Calculated results with some random noise added

Task: estimate the approximate HSE06 result for La on the Hf site next to Mg at a Hf site in monoclinic HfO2 (remark: the host may rearrange around La_Hf–Mg_Hf(0)).
Answer: binding energy (positive if they attract) (between neutral defects) 1.43 eV